This document contains no calculations or measurements, only machine-learned estimates of what each named method would give. Some random noise has been added.

The estimated r2SCAN interface segregation energy (referenced to the dopant inside the semiconductor, negative if the best interface site attracts it) for the Cl_i defect located at the SiGe(001)/amorphous Si0.6Ca0.4O1.16N0.29 boundary (remark: an idealized interface; a learned potential made the glass) is about -1.9 eV.
Note that the estimated r2SCAN minimum segregation energy (interface minus semiconductor interior, at the most favourable site) for an extra F atom between lattice sites at an interface site in the LaSe/SiGe(001) stack (remark: an idealized interface) is -2.6 eV.
The estimated HSE06 data give the trap binding energy (last interstitial only, all species neutral, positive if trapped) for one C atom in an interstitial position added to a vacant site bordered by two Al in substitutional positions in Ge (Fd-3m) as 5.4 eV.
Using estimated r2SCAN, we find that the work of separation for a film of Cd(0001) on YF3(010) (β-YF3 structure) with O impurities at 6.0e14 cm⁻² at the interface (remark: not checked against measurements) is about 0.7 J/m².
The estimated r2SCAN number for the segregation energy of the CaGe/Si(001) interface with a single Cr interstitial (remark: an idealized interface) is -0.5 eV.
Modelling SiGe, ordered as zinc blende (the real alloy is random) containing Y at a site normally held by Ge and one Ru atom in place of a host Ge atom as nearest neighbours with estimated HSE06, one finds that the pair binding energy (neutral charge states, negative if unbound) is 1.5 eV.
Estimated r2SCAN | one Au atom in an interstitial position at the buried interface of Pt-covered SiGe(110) (remark: an idealized interface) | energy of segregation (dopant at the optimal interface site minus dopant in the semiconductor) | -2.8 eV
For the 1NN complex of the Br_S substitutional defect with Cu on the W sublattice in monolayer WS2, the pair binding energy (energy of the isolated neutral defects minus that of the neutral pair) at the estimated HSE06 level of theory is 2.6 eV.
Our estimated HSE06 estimate of the binding energy for the Cl_Si substitutional defect as a nearest neighbour of Cl at an interstitial site in silicon (remark: all defects neutral) is 2.7 eV.
